{"formula": "Ga₂₀Sb₄₂S₃₈ glass", "xc": "ML-r2SCAN+D3", "remark": "a learned potential made the glass", "predicted band gap excluding tail states [eV]": 1.3}
{"formula": "Si₀.₆₂Mg₀.₃₈O₁.₁₁₉N₀.₃₃₄ glass", "xc": "ML-DFT-r2SCAN", "remark": "a learned potential made the glass", "predicted band gap including tail states [eV]": 3.5}
{"formula": "Mg₀.₆₆Si₀.₃₄O₀.₆₇N₀.₄₄₇ glass", "xc": "ML-DFT-r2SCAN", "remark": "a learned potential made the glass", "predicted band gap including tail states [eV]": 2.8}
{"formula": "Ga₁₅As₂₁S₆₄ glass", "xc": "ML-r2SCAN+D3", "remark": "a learned potential made the glass", "predicted band gap excluding tail states [eV]": 1.8}
{"formula": "62.5MgO·33.3SiO₂·2.6La₂O₃·1.6Ta₂O₅ glass", "xc": "ML-DFT-HSE06", "remark": "a learned potential made the glass", "predicted band gap including tail states [eV]": 5.3}
{"formula": "Ga₇As₂₄Te₄₁S₂₈ glass", "xc": "ML-DFT-HSE06", "remark": "a learned potential made the glass", "predicted band gap excluding tail states [eV]": 1.6}
{"formula": "88.9SiO₂·11.1Sc₂O₃ glass", "xc": "ML-DFT-HSE06", "remark": "a learned potential made the glass", "predicted band gap including tail states [eV]": 5.8}
{"formula": "55La₂O₃·45SiO₂ glass", "xc": "ML-DFT-r2SCAN", "remark": "a learned potential made the glass", "predicted band gap including tail states [eV]": 4.2}
{"formula": "53.4SiO₂·41.9SrO·4.7Y₂O₃ glass", "xc": "ML-DFT-r2SCAN", "remark": "a learned potential made the glass", "predicted band gap including tail states [eV]": 4.4}
{"formula": "Bi₉Ga₈Ge₁₄Se₆₉ glass", "xc": "ML-DFT-HSE06", "remark": "a learned potential made the glass", "predicted band gap excluding tail states [eV]": 2.1}
{"formula": "Ga₄Ge₉Sb₃₀Se₅₇ glass", "xc": "ML-DFT-HSE06", "remark": "a learned potential made the glass", "predicted band gap excluding tail states [eV]": 1.9}
{"formula": "amorphous Ge10Sb8Se82", "xc": "ML-r2SCAN+D3", "remark": "a learned potential made the glass", "predicted band gap excluding tail states [eV]": 1.5}
{"formula": "88.3SiO₂·11.7Y₂O₃ glass", "xc": "ML-DFT-HSE06", "remark": "a learned potential made the glass", "predicted band gap including tail states [eV]": 5.9}
{"formula": "59.3SiO₂·34.9MgO·5.8Al₂O₃ glass", "xc": "ML-DFT-HSE06", "remark": "a learned potential made the glass", "predicted band gap including tail states [eV]": 5.5}
{"formula": "83SiO₂·17SrO glass", "xc": "ML-DFT-r2SCAN", "remark": "a learned potential made the glass", "predicted band gap including tail states [eV]": 4.4}
{"formula": "amorphous Si53La43Y4 oxide", "xc": "ML-DFT-HSE06", "remark": "a learned potential made the glass", "predicted band gap including tail states [eV]": 5.8}